According to ML-DFT (r2SCAN), rhombohedral Nb3BiP6O24 (space group #146) has a m_h (∥ ab) of 12.9 m₀.
At the ML-DFT (r2SCAN) level, tetragonal HgNi2SrRa2O6 (space group #123) shows a m_h (∥ ab) of 0.55 m₀.
At the ML-DFT (r2SCAN) level, tetragonal TbK3H8 (space group #121) shows a m_h (∥ ab) of 3.05 m₀.
At the ML-DFT (r2SCAN) level, rhombohedral ScO3H3 (space group #148) shows a m_h (∥ ab) of 4.7 m₀.
According to ML-r²SCAN+rVV10, rhombohedral NiPbTl2Br6 (space group #146) has a m_h (∥ ab) of 1.02 m₀.
According to ML-r²SCAN+rVV10, trigonal GaSeAt (space group #156) has a m_h (∥ ab) of 0.58 m₀.
According to ML-DFT (r2SCAN), trigonal AlBaSiH (space group #156) has a m_h (∥ ab) of 0.46 m₀.
According to ML-r²SCAN+rVV10, trigonal AgLiI2 (space group #156) has a m_h (∥ ab) of 1.18 m₀.
According to ML-r²SCAN+rVV10, rhombohedral Sr4N2ClBr (space group #166) has a m_h (∥ ab) of 10.4 m₀.
At the ML-r²SCAN+U+rVV10 level, tetragonal CoCu2Cl4 (space group #121) shows a m_h (∥ ab) of 4.5 m₀.
At the ML-DFT (r2SCAN) level, tetragonal IrK2F6 (space group #136) shows a m_h (∥ ab) of 16.8 m₀.
At the ML-r²SCAN+U level, trigonal PtCs3F7 (space group #156) shows a m_h (∥ ab) of 28.0 m₀.
At the ML-DFT (r2SCAN) level, rhombohedral Lu2SrK7B15O30 (space group #155) shows a m_h (∥ ab) of 5.4 m₀.
At the ML-r²SCAN+rVV10 level, trigonal Fe2InLiCl8 (space group #147) shows a m_h (∥ ab) of 10.3 m₀.
At the ML-DFT (r2SCAN) level, Hg2SnTe3O12 (space group R-3m) shows a m_h (∥ ab) of 4.3 m₀.
At the ML-DFT (r2SCAN) level, tetragonal MgCa2Ge2O7 (space group #113) shows a m_h (∥ ab) of 9.1 m₀.